Learned estimates of DFT results for materials that may not exist:

With ML-r2SCAN+rVV10, we obtain for amorphous In45Sn29Ga26 oxide (remark: a learned potential made the glass) a formation energy of -1.8 eV/atom.
With ML-r2SCAN+rVV10, we obtain for amorphous Bi95Fe5 oxynitride with 32% N (remark: a learned potential made the glass) a formation energy of -0.9 eV/atom.
Calculations on amorphous zirconium zinc aluminum oxide (Zn/(Zr+Zn+Al) = 0.2, Al/(Zr+Zn+Al) = 0.11) with ML-r2SCAN+rVV10 (remark: a learned potential made the glass) yield a formation energy of -3.3 eV/atom.
With ML-r2SCAN+rVV10, we obtain for amorphous tellurium lutetium oxide (Te0.8Lu0.2O1.9) (remark: a learned potential made the glass) a formation energy of -1.6 eV/atom.
Calculations on amorphous Ge47In19Te34 with ML-r2SCAN+rVV10 (remark: a learned potential made the glass) yield a formation energy of 0.0 eV/atom.
With ML-r2SCAN+rVV10, we obtain for amorphous Zn41Ga39Y20 oxide (remark: a learned potential made the glass) a formation energy of -2.2 eV/atom.
Calculations on amorphous Al43Si40B17 oxide with ML-r2SCAN+rVV10 (remark: a learned potential made the glass) yield a formation energy of -3.0 eV/atom.
Calculations on amorphous Co-P-B (31 at.% P and 9 at.% B, balance Co) with ML-r2SCAN (remark: a learned potential made the glass) yield a formation energy of -0.2 eV/atom.
Calculations on amorphous silicon germanium hafnium calcium oxide (Ge/(Si+Ge+Hf+Ca) = 0.22, Hf/(Si+Ge+Hf+Ca) = 0.18, Ca/(Si+Ge+Hf+Ca) = 0.11) with ML-r2SCAN+rVV10 (remark: a learned potential made the glass) yield a formation energy of -2.8 eV/atom.
With ML-r2SCAN+rVV10, we obtain for amorphous hafnium titanium yttrium oxide (Ti/(Hf+Ti+Y) = 0.3, Y/(Hf+Ti+Y) = 0.14) (remark: a learned potential made the glass) a formation energy of -3.7 eV/atom.
Calculations on amorphous S-Ta-Se (39 at.% Ta and 3 at.% Se, balance S) with ML-r2SCAN+rVV10 (remark: a learned potential made the glass) yield a formation energy of -1.0 eV/atom.
With ML-r2SCAN+rVV10, we obtain for amorphous S38Ge31Se31 (remark: a learned potential made the glass) a formation energy of -0.2 eV/atom.